Rough figures, taken from calculations and perturbed at random

{"compound": "diamond-cubic Ge", "space_group": "Fd-3m", "system": "vacancy of Ge next to interstitial H", "method": "approximate hybrid DFT (HSE06)", "remark": "at or just beyond a band edge in HSE06", "transition level ε(0/+) measured from the VBM [eV]": -0.21}